Compound, Symmetry, Functional, Spectral reflectance R(λ) at 633 nm [%]
tetragonal ordered SrPt2As0.5P1.5, "P-4m2, No. 115", ML-r2SCAN, 55.5